Formula & Space group & Case & Functional & Result \\
\hline
Ru(0001)/NaTaO3(010) (orthorhombic perovskite structure) interface & - & - & ML-r²SCAN+rVV10 with HSE06 band edges & electron Schottky barrier 0.5 eV \\
ZnMnFe4O8 & F-43m & (210) facet & ML-r²SCAN+U & valence band maximum below the vacuum level 5.3 eV \\